These calculated values have been blurred a little, so none is exact.

If you need the solute segregation energy ΔE_seg referenced to a bulk-like site in Si for substitutional Zn on Ge or Si sites at the Ge/Si(001) interface (0.84×10¹⁴ per cm²), approximate r2SCAN gives about -0.8 eV.
Estimated solute segregation energy ΔE_seg referenced to a bulk-like site in Ge for boron replacing germanium or silicon at the interface between the Ge layer and the Si0.25Ge0.75(001) substrate (1.59×10¹⁴ per cm²) (remark: the alloy is an ordered stand-in) (approximate HSE06): 0.06 eV.
For Se incorporated on the As sublattice at the Al0.5Ga0.5As-on-GaAs(001) interface (1.56×10¹⁴ per cm²), the approximate HSE06 interfacial segregation energy relative to bulk GaAs is about -0.05 eV.
Within the approximate r2SCAN approximation, the interfacial segregation energy relative to bulk GaAs for the Al0.25Ga0.75As/GaAs(001) heterojunction with an interfacial Cu interstitial (1.56×10¹⁴ per cm²) takes the value -0.10 eV.
System: substitutional C on the As or P site at the In0.5Ga0.5As/InP(001) heterointerface (1.43×10¹⁴ per cm²); functional: approximate HSE06; interfacial segregation energy relative to bulk InP: -0.2 eV.
For O incorporated on the N sublattice at the AlN-on-GaN(0001) interface (2.85×10¹⁴ per cm²), the approximate HSE06 interfacial segregation energy relative to bulk AlN is -0.42 eV.
In this work, the solute segregation energy ΔE_seg referenced to a bulk-like site in Si for the Si0.75Ge0.25/Si(001) heterostructure with an interfacial Ge or Si atom replaced by Bi (1.69×10¹⁴ per cm²) (remark: the alloy is an ordered stand-in) at the approximate HSE06 level is -0.1 eV.
For F as an interstitial at the interface of Si0.75Ge0.25 on Si(001) (1.69×10¹⁴ per cm²) (remark: the alloy is an ordered stand-in), the approximate r2SCAN interfacial segregation energy relative to bulk Si0.75Ge0.25 is -0.02 eV.
Density functional theory with approximate r2SCAN puts the interfacial segregation energy relative to bulk Al0.5Ga0.5As for In in place of Al or Ga at the interface of Al0.5Ga0.5As on GaAs(001) (0.78×10¹⁴ per cm²) at about 0.0 eV.
The interfacial segregation energy relative to bulk GaSb that approximate r2SCAN assigns to Mn in place of Ga at the interface of InAs on GaSb(001) (1.33×10¹⁴ per cm²) is about -0.08 eV.
The short answer is that the approximate HSE06 solute segregation energy ΔE_seg referenced to a bulk-like site in Ge for substitutional Al on the Ge site at the GaAs/Ge(001) interface (1.55×10¹⁴ per cm²) is about -0.79 eV.
The solute segregation energy ΔE_seg referenced to a bulk-like site in Si obtained with approximate r2SCAN for F as an interstitial at the interface of GaP on Si(001) (0.84×10¹⁴ per cm²) is -0.53 eV.
Here the interfacial segregation energy relative to bulk In0.25Ga0.75As for the In0.25Ga0.75As/GaAs(001) heterojunction with an interfacial F interstitial (0.78×10¹⁴ per cm²) is given by approximate r2SCAN as about 0.0 eV.
For an interstitial lithium impurity at the film-substrate interface of Si0.5Ge0.5 on Si(110) (1.19×10¹⁴ per cm²) (remark: the alloy is an ordered stand-in), the approximate HSE06 interfacial segregation energy relative to bulk Si0.5Ge0.5 is 0.08 eV.
Estimated interfacial segregation energy relative to bulk GaAs for Cu as an interstitial at the interface of AlAs on GaAs(001) (1.56×10¹⁴ per cm²) (approximate HSE06): about -0.2 eV.
[approximate HSE06] The interfacial segregation energy relative to bulk Si0.75Ge0.25 for the Si0.75Ge0.25/Si(001) heterostructure with an interfacial Ge or Si atom replaced by S (1.69×10¹⁴ per cm²) (remark: the alloy is an ordered stand-in) is 0.00 eV.
The approximate r2SCAN functional places the solute segregation energy ΔE_seg referenced to a bulk-like site in Si for the Si0.75Ge0.25/Si(110) heterostructure with an interfacial Ge or Si atom replaced by Ga (0.6×10¹⁴ per cm²) (remark: the alloy is an ordered stand-in) at about -0.14 eV.
